Surrogate-model predictions for possibly hypothetical materials (not calculations):

ML-r2SCAN+rVV10 with HSE06 band edges run on Pnma SnSe(100) on P4mm PbTiO3(100) finished: valence-band edge of SnSe above that of PbTiO₃ = 1.6 eV
ML-r2SCAN+rVV10 with HSE06 band edges run on tetragonal LaCuOS (102)/cubic AlP (100) heterointerface finished: valence-band edge of LaCuOS above that of AlP = 0.0 eV
ML-r2SCAN+rVV10 with HSE06 band edges run on rhombohedral Bi₂Se₃ (0001)/cubic BaSnO₃ (110) heterointerface finished: valence-band edge of Bi₂Se₃ above that of BaSnO₃ = 1.7 eV
ML-r2SCAN+rVV10 with HSE06 band edges run on InSe (0001) [P6̄m2]/cubic Si (110) heterointerface, lattice match 2 finished: valence-band edge of InSe above that of Si = 0.1 eV
ML-r2SCAN+rVV10 with HSE06 band edges run on P63mc BeO(11-20) on Fm-3m HgF2(110), fit 2 finished: valence-band edge of BeO above that of HgF₂ = 0.5 eV
ML-r2SCAN+rVV10 with HSE06 band edges run on wurtz-stannite Cu₂HgSiS₄ (110)/hexagonal CaTa₄O₁₁ (112̄0) heterointerface finished: valence-band edge of Cu₂HgSiS₄ above that of CaTa₄O₁₁ = 2.5 eV
ML-r2SCAN+rVV10 with HSE06 band edges run on tetragonal CuGaSe₂ (110)/trigonal SiO₂ (011̄1) heterointerface finished: valence-band edge of CuGaSe₂ above that of SiO₂ = 3.5 eV
ML-r2SCAN+rVV10 with HSE06 band edges run on tetragonal HgCdTe₂ (001) [zincblende (100)]/cubic PbSe (100) heterointerface finished: valence-band edge of HgCdTe₂ above that of PbSe = -0.3 eV
ML-r2SCAN+rVV10 with HSE06 band edges run on tetragonal ThOS (001)/cubic NaCl (100) heterointerface finished: valence-band edge of ThOS above that of NaCl = 1.7 eV
ML-r2SCAN+rVV10 with HSE06 band edges run on C2/c BiO2(111) on Fm-3m NaBr(100) finished: valence-band edge of BiO₂ above that of NaBr = -0.6 eV
ML-r2SCAN+rVV10 with HSE06 band edges run on orthorhombic PbBr₂ (100)/tetragonal WO₃ (001) heterointerface finished: valence-band edge of PbBr₂ above that of WO₃ = 1.1 eV
ML-r2SCAN+rVV10 with HSE06 band edges run on trigonal Nd₂O₂Se (0001)/hexagonal YCuO₂ (101̄0) heterointerface (remark: 4f levels left out) finished: valence-band edge of Nd₂O₂Se above that of YCuO₂ = 0.5 eV
ML-r2SCAN+rVV10 with HSE06 band edges run on rhombohedral InSe (0001)/trigonal CdAs₂O₆ (101̄0) heterointerface finished: valence-band edge of InSe above that of CdAs₂O₆ = 4.2 eV
ML-r2SCAN+rVV10 with HSE06 band edges run on cubic NaF (100)/monoclinic Zn₃Mo₂O₉ (001) heterointerface, lattice match 3 finished: valence-band edge of NaF above that of Zn₃Mo₂O₉ = -2.0 eV
ML-r2SCAN+rVV10 with HSE06 band edges run on R-3m KSmS2(0001) on P63/mmc BaAgSb(10-12) (remark: 4f levels left out) finished: valence-band edge of KSmS₂ above that of BaAgSb = -1.5 eV
ML-r2SCAN+rVV10 with HSE06 band edges run on orthorhombic InGaN₂ (110) [wurtzite (10-10)]/olivine-type Ca₂GeO₄ (100) heterointerface finished: valence-band edge of InGaN₂ above that of Ca₂GeO₄ = 2.1 eV
ML-r2SCAN+rVV10 with HSE06 band edges run on I4/mmm Nd2O2Te(101) on P21/c Ba2TiO4(10-1) (remark: 4f levels left out) finished: valence-band edge of Nd₂O₂Te above that of Ba₂TiO₄ = 2.9 eV
ML-r2SCAN+rVV10 with HSE06 band edges run on tetragonal InGaP₂ (100) [zincblende (110)]/cubic RbGeI₃ (110) heterointerface finished: valence-band edge of InGaP₂ above that of RbGeI₃ = -0.6 eV
ML-r2SCAN+rVV10 with HSE06 band edges run on β-PbF₂ (110)/cubic BP (110) heterointerface finished: valence-band edge of PbF₂ above that of BP = -2.6 eV
ML-r2SCAN+rVV10 with HSE06 band edges run on cubic RuGe (100)/orthorhombic Si₂N₂O (110) heterointerface finished: valence-band edge of RuGe above that of Si₂N₂O = 2.1 eV
ML-r2SCAN+rVV10 with HSE06 band edges run on orthorhombic MgGeN₂ (010)/trigonal SrMg₂As₂ (0001) heterointerface finished: valence-band edge of MgGeN₂ above that of SrMg₂As₂ = -1.5 eV
ML-r2SCAN+rVV10 with HSE06 band edges run on cubic BaS (100)/tetragonal K₂PdCl₄ (001) heterointerface finished: valence-band edge of BaS above that of K₂PdCl₄ = 1.7 eV
ML-r2SCAN+rVV10 with HSE06 band edges run on cubic PbSe (110)/rock-salt SrPo (100) heterointerface finished: valence-band edge of PbSe above that of SrPo = -0.1 eV
ML-r2SCAN+rVV10 with HSE06 band edges run on tetragonal Bi₂O₂Se (103)/tetragonal CuGaSe₂ (110) heterointerface, lattice match 2 finished: valence-band edge of Bi₂O₂Se above that of CuGaSe₂ = -0.7 eV
ML-r2SCAN+rVV10 with HSE06 band edges run on P43212 Cu2S(101) on Fm-3m MgO(100) finished: valence-band edge of Cu₂S above that of MgO = 1.7 eV
ML-r2SCAN+rVV10 with HSE06 band edges run on F-43m InP(110) on P63mc ZnO(11-20) finished: valence-band edge of InP above that of ZnO = 1.5 eV
ML-r2SCAN+rVV10 with HSE06 band edges run on SiO₂ (001) [P4₁2₁2]/orthorhombic SrSnO₃ (010) heterointerface finished: valence-band edge of SiO₂ above that of SrSnO₃ = -1.4 eV
ML-r2SCAN+rVV10 with HSE06 band edges run on Fm-3m PbS(100) on Fm-3m ZnSe(100), fit 2 finished: valence-band edge of PbS above that of ZnSe = 0.4 eV
ML-r2SCAN+rVV10 with HSE06 band edges run on rhombohedral Ga₂O₃ (011̄2)/cubic GaAs (110) heterointerface finished: valence-band edge of Ga₂O₃ above that of GaAs = -3.4 eV
ML-r2SCAN+rVV10 with HSE06 band edges run on cubic CdTe (100)/hexagonal WS₂ (0001) heterointerface finished: valence-band edge of CdTe above that of WS₂ = 0.5 eV
ML-r2SCAN+rVV10 with HSE06 band edges run on tetragonal SrAu₂O₄ (110)/pyrochlore Lu₂Sn₂O₇ (110) heterointerface finished: valence-band edge of SrAu₂O₄ above that of Lu₂Sn₂O₇ = 0.7 eV
ML-r2SCAN+rVV10 with HSE06 band edges run on cubic BaSe (100)/tetragonal SrTiN₂ (001) heterointerface finished: valence-band edge of BaSe above that of SrTiN₂ = -0.9 eV